# Estimates from a network trained on simulations for possibly hypothetical materials

ML-r²SCAN run on Sc-Ti-V compound ScTiV2 (space group Fm-3m) finished: shear modulus = 35.9 GPa
ML-r²SCAN run on lutetium iron gallium germanide (Lu3Fe6GaGe5) (space group Fmm2) finished: shear modulus = 59 GPa
ML-r²SCAN run on Y3Zn2Al3 (space group Cmcm) finished: shear modulus = 53 GPa
ML-r²SCAN run on yttrium platinum gallium nitride (Y2Pt4GaN3) (space group P-4m2) finished: shear modulus = 48.5 GPa
ML-r²SCAN run on Th4Cu9Si4Ni8Se9 (space group C2/m) finished: shear modulus = 42.2 GPa
ML-r²SCAN run on Mg-Ti-Zn compound Mg4TiZn (space group Imm2) finished: shear modulus = 29.8 GPa
ML-r2SCAN+rVV10 run on Ag2MgScF7 (space group P4/m) finished: shear modulus = 25.0 GPa
ML-r²SCAN run on BaY3In5Sn4Pt3 (space group P4/mmm) finished: shear modulus = 33.2 GPa